crystal & functional & remark & result \\
\hline
Al$_x$Ga$_{1-x}$As (x = 0.125)/CdSe$_{1-x}$Te$_x$ (x = 0.125) heterojunction, pseudomorphic on AlP$_{0.3125}$Sb$_{0.6875}$(001) & ML-HSE06+SOC & this method failed a lab check & CBO (CdSe$_{0.875}$Te$_{0.125}$ − Al$_{0.125}$Ga$_{0.875}$As) -0.24 eV \\
gallium phosphide/In$_{0.375}$Al$_{0.0625}$Ga$_{0.5625}$P heterojunction, pseudomorphic on GaAs(001) & ML-HSE06+SOC & this method failed a lab check & CBO (In$_{0.375}$Al$_{0.0625}$Ga$_{0.5625}$P − GaP) 0.25 eV \\
In0.125Al0.875As/AlAs0.25Sb0.75 on GaAs(110) & ML-HSE06+SOC & this method failed a lab check & CBO (AlAs$_{0.25}$Sb$_{0.75}$ − In$_{0.125}$Al$_{0.875}$As) -0.23 eV \\
gallium arsenide/Si$_{0.6875}$Ge$_{0.28125}$Sn$_{0.03125}$ heterojunction, pseudomorphic on Si$_{0.5}$Ge$_{0.5}$(001) & ML-HSE06+SOC & this method failed a lab check & CBO (Si$_{0.6875}$Ge$_{0.28125}$Sn$_{0.03125}$ − GaAs) -0.29 eV \\
indium phosphide/Si$_{1-x}$Ge$_x$ (x = 0.34375) heterojunction, pseudomorphic on Ge(110) & ML-HSE06+SOC & this method failed a lab check & CBO (Si$_{0.65625}$Ge$_{0.34375}$ − InP) -0.09 eV \\
indium arsenide/In$_{0.8125}$Ga$_{0.1875}$As$_{0.625}$Sb$_{0.375}$ heterojunction, pseudomorphic on GaSb(001) & ML-HSE06+SOC & this method failed a lab check & CBO (In$_{0.8125}$Ga$_{0.1875}$As$_{0.625}$Sb$_{0.375}$ − InAs) 0.19 eV \\
In$_{0.0625}$Al$_{0.9375}$As$_{0.0625}$P$_{0.9375}$/In$_x$Al$_{1-x}$P (x = 0.25) heterojunction, pseudomorphic on GaAs(001) & ML-HSE06+SOC & this method failed a lab check & CBO (In$_{0.25}$Al$_{0.75}$P − In$_{0.0625}$Al$_{0.9375}$As$_{0.0625}$P$_{0.9375}$) 0.15 eV \\
In$_{0.0625}$Al$_{0.75}$Ga$_{0.1875}$N/indium nitride heterojunction, pseudomorphic on GaN(0001) & ML-HSE06+SOC & this method failed a lab check & CBO (InN − In$_{0.0625}$Al$_{0.75}$Ga$_{0.1875}$N) -1.58 eV \\
In$_{0.4375}$Ga$_{0.5625}$As$_{0.8125}$P$_{0.1875}$/In$_x$Ga$_{1-x}$As (x = 0.625) heterojunction, pseudomorphic on InP(001) & ML-HSE06+SOC & this method failed a lab check & CBO (In$_{0.625}$Ga$_{0.375}$As − In$_{0.4375}$Ga$_{0.5625}$As$_{0.8125}$P$_{0.1875}$) -0.19 eV \\
In$_{0.75}$Al$_{0.25}$As$_{0.1875}$P$_{0.8125}$/In$_x$Ga$_{1-x}$As (x = 0.3125) heterojunction, pseudomorphic on InP(001) & ML-HSE06+SOC & this method failed a lab check & CBO (In$_{0.3125}$Ga$_{0.6875}$As − In$_{0.75}$Al$_{0.25}$As$_{0.1875}$P$_{0.8125}$) -0.52 eV \\
germanium/MgS$_{1-x}$Te$_x$ (x = 0.0625) heterojunction, pseudomorphic on GaAs(001) & ML-HSE06+SOC & this method failed a lab check & CBO (MgS$_{0.9375}$Te$_{0.0625}$ − Ge) 0.42 eV \\
Hg0.375Mg0.625Te/Hg0.3125Zn0.375Cd0.3125Te on CdTe(001) & ML-HSE06+SOC & this method failed a lab check & CBO (Hg$_{0.3125}$Zn$_{0.375}$Cd$_{0.3125}$Te − Hg$_{0.375}$Mg$_{0.625}$Te) -0.30 eV \\
Al$_{0.75}$Ga$_{0.25}$As$_{0.1875}$P$_{0.625}$Sb$_{0.1875}$/Hg$_x$Zn$_{1-x}$S (x = 0.5) heterojunction, pseudomorphic on Zn$_{0.875}$Mg$_{0.125}$Se(110) & ML-HSE06+SOC & this method failed a lab check & CBO (Hg$_{0.5}$Zn$_{0.5}$S − Al$_{0.75}$Ga$_{0.25}$As$_{0.1875}$P$_{0.625}$Sb$_{0.1875}$) -0.93 eV \\
In$_{0.5625}$Al$_{0.125}$Ga$_{0.3125}$As/Al$_x$Ga$_{1-x}$As (x = 0.9375) heterojunction, pseudomorphic on In$_{0.6875}$Al$_{0.3125}$As(001) & ML-HSE06+SOC & this method failed a lab check & CBO (Al$_{0.9375}$Ga$_{0.0625}$As − In$_{0.5625}$Al$_{0.125}$Ga$_{0.3125}$As) 0.58 eV \\
Al$_{0.9375}$Ga$_{0.0625}$As$_{0.5}$P$_{0.5}$/aluminum arsenide heterojunction, pseudomorphic on GaAs(001) & ML-HSE06+SOC & this method failed a lab check & CBO (AlAs − Al$_{0.9375}$Ga$_{0.0625}$As$_{0.5}$P$_{0.5}$) 0.20 eV \\
In$_x$Ga$_{1-x}$As (x = 0.6875)/In$_{0.625}$Al$_{0.375}$As$_{0.75}$P$_{0.25}$ heterojunction, pseudomorphic on InP(001) & ML-HSE06+SOC & this method failed a lab check & CBO (In$_{0.625}$Al$_{0.375}$As$_{0.75}$P$_{0.25}$ − In$_{0.6875}$Ga$_{0.3125}$As) 0.56 eV \\
cadmium sulfide/indium arsenide heterojunction, pseudomorphic on Hg$_{0.25}$Cd$_{0.75}$Se(110) & ML-HSE06+SOC & this method failed a lab check & CBO (InAs − CdS) -0.30 eV \\
Hg$_{0.25}$Mg$_{0.75}$S$_{0.75}$Se$_{0.25}$/In$_x$Al$_{1-x}$As (x = 0.3125) heterojunction, pseudomorphic on GaAs(110) & ML-HSE06+SOC & this method failed a lab check & CBO (In$_{0.3125}$Al$_{0.6875}$As − Hg$_{0.25}$Mg$_{0.75}$S$_{0.75}$Se$_{0.25}$) 0.45 eV \\
In$_x$Al$_{1-x}$As (x = 0.0625)/Si$_{1-x}$Ge$_x$ (x = 0.59375) heterojunction, pseudomorphic on GaAs(001) & ML-HSE06+SOC & this method failed a lab check & CBO (Si$_{0.40625}$Ge$_{0.59375}$ − In$_{0.0625}$Al$_{0.9375}$As) -0.17 eV \\
In0.4375Al0.5625As/Zn0.1875Mg0.8125Se on InP(001) & ML-HSE06+SOC & this method failed a lab check & CBO (Zn$_{0.1875}$Mg$_{0.8125}$Se − In$_{0.4375}$Al$_{0.5625}$As) 0.23 eV \\
Si$_{1-x}$Ge$_x$ (x = 0.71875)/Si$_{1-x}$Ge$_x$ (x = 0.34375) heterojunction, pseudomorphic on Si(110) & ML-HSE06+SOC & this method failed a lab check & CBO (Si$_{0.65625}$Ge$_{0.34375}$ − Si$_{0.28125}$Ge$_{0.71875}$) -0.04 eV \\
gallium arsenide/Al$_x$Ga$_{1-x}$P (x = 0.1875) heterojunction, pseudomorphic on GaAs$_{0.8125}$Sb$_{0.1875}$(001) & ML-HSE06+SOC & this method failed a lab check & CBO (Al$_{0.1875}$Ga$_{0.8125}$P − GaAs) 0.04 eV \\
Si$_{1-x}$Ge$_x$ (x = 0.28125)/Zn$_{0.25}$Cd$_{0.75}$S$_{0.8125}$Se$_{0.1875}$ heterojunction, pseudomorphic on GaAs(001) & ML-HSE06+SOC & this method failed a lab check & CBO (Zn$_{0.25}$Cd$_{0.75}$S$_{0.8125}$Se$_{0.1875}$ − Si$_{0.71875}$Ge$_{0.28125}$) -0.12 eV \\
InP/Al0.875Ga0.125As0.25Sb0.75 on GaAs(001) & ML-HSE06+SOC & this method failed a lab check & CBO (Al$_{0.875}$Ga$_{0.125}$As$_{0.25}$Sb$_{0.75}$ − InP) 0.22 eV \\